formula & theory & remark & estimated gap with tail states [eV] \\
\hline
amorphous Si58La42 oxide & ML-HSE06 & a learned potential made the glass & 5.8 \\